Mg2TiAl5 (I4/mmm) was studied in ML-r2SCAN meta-GGA, where its interband imaginary permittivity ε″ at 3 eV equals 20.0.

ZrTa3Mo6Ir10 (P4/mmm) was studied in ML-r2SCAN meta-GGA, where its interband imaginary permittivity ε″ at 3 eV equals 27.5.

CoAg2Al2 (P4/nmm) was studied in ML-r2SCAN meta-GGA, where its interband imaginary permittivity ε″ at 3 eV equals 14.1.

BaAu4Al8Si (I4/mmm) was studied in ML-r2SCAN meta-GGA, where its interband imaginary permittivity ε″ at 3 eV equals 16.5.

Within ML-r2SCAN meta-GGA, Y3Pt2Zn4 (C2/m) is found to have an interband imaginary permittivity ε″ at 3 eV of 7.04.

Y8Sn3Te4S (R-3m) was studied in ML-r²SCAN+rVV10, where its interband imaginary permittivity ε″ at 3 eV equals 8.5.

TiMnPt6 (P4/mmm) was studied in ML-r2SCAN meta-GGA, where its interband imaginary permittivity ε″ at 3 eV equals 22.3.

Sc2Au4GaAl (P-3m1) was studied in ML-r2SCAN meta-GGA, where its interband imaginary permittivity ε″ at 3 eV equals 14.1.

Ba2MgPd4In3 (P-4m2) was studied in ML-r2SCAN meta-GGA, where its interband imaginary permittivity ε″ at 3 eV equals 6.75.

Within ML-r²SCAN+rVV10, SrAg5Se4 (Immm) is found to have an interband imaginary permittivity ε″ at 3 eV of 4.41.

Within ML-r2SCAN meta-GGA, Zr6IrRu (I4/mmm) is found to have an interband imaginary permittivity ε″ at 3 eV of 16.3.

Mg7InCo16Sn8 (Fm-3m) was studied in ML-r2SCAN meta-GGA, where its interband imaginary permittivity ε″ at 3 eV equals 10.3.

Cu3Ni20B6 (Fm-3m) was studied in ML-r2SCAN meta-GGA, where its interband imaginary permittivity ε″ at 3 eV equals 11.0.

LaAgAu4 (F-43m) was studied in ML-r2SCAN meta-GGA, where its interband imaginary permittivity ε″ at 3 eV equals 10.4.

Within ML-r2SCAN meta-GGA, Pd7SnAs2Be2 (I4/mmm) is found to have an interband imaginary permittivity ε″ at 3 eV of 9.1.

Within ML-r2SCAN meta-GGA, La3In8Ni7Pt (P2/m) is found to have an interband imaginary permittivity ε″ at 3 eV of 11.2.

BaAgAl2 (Cmcm) was studied in ML-r2SCAN meta-GGA, where its interband imaginary permittivity ε″ at 3 eV equals 12.0.

Y2PdPt3Al4 (R3m) was studied in ML-r2SCAN meta-GGA, where its interband imaginary permittivity ε″ at 3 eV equals 6.47.

Within ML-r2SCAN meta-GGA, Ca2TaIn (P4/mmm) is found to have an interband imaginary permittivity ε″ at 3 eV of 8.1.

Ba3Al13Ge2Ir5Rh (I4/mmm) was studied in ML-r2SCAN meta-GGA, where its interband imaginary permittivity ε″ at 3 eV equals 10.7.

Within ML-r2SCAN meta-GGA, Ba3In2Sn2 (Immm) is found to have an interband imaginary permittivity ε″ at 3 eV of 12.5.

SmPdMg (Pnma) was studied in ML-r2SCAN meta-GGA, where its interband imaginary permittivity ε″ at 3 eV equals 9.5.

HfRh4B2 (P42/mnm) was studied in ML-r2SCAN meta-GGA, where its interband imaginary permittivity ε″ at 3 eV equals 16.6.

VW5Mo6 (Immm) was studied in ML-r2SCAN meta-GGA, where its interband imaginary permittivity ε″ at 3 eV equals 22.7.

Within ML-r2SCAN meta-GGA, La4Si (I4/m) is found to have an interband imaginary permittivity ε″ at 3 eV of 11.5.

Within ML-r2SCAN meta-GGA, Y3Au4Si2 (C2/m) is found to have an interband imaginary permittivity ε″ at 3 eV of 7.70.

Fe4SiAs2 (I4/mcm) was studied in ML-r2SCAN meta-GGA, where its interband imaginary permittivity ε″ at 3 eV equals 12.8.

Hf2Zr4ZnP (Fm-3m) was studied in ML-r2SCAN meta-GGA, where its interband imaginary permittivity ε″ at 3 eV equals 15.3.

Ti3Al3Zn8Au2 (P4/mmm) was studied in ML-r2SCAN meta-GGA, where its interband imaginary permittivity ε″ at 3 eV equals 16.9.

Co7Ni (Im-3m) was studied in ML-r2SCAN meta-GGA, where its interband imaginary permittivity ε″ at 3 eV equals 15.6.

Within ML-r2SCAN meta-GGA, Ca3Rh2Th7 (Cmmm) is found to have an interband imaginary permittivity ε″ at 3 eV of 9.0.

Within ML-r2SCAN meta-GGA, Nb4Zn3Cu4IrPt4 (Pmma) is found to have an interband imaginary permittivity ε″ at 3 eV of 18.4.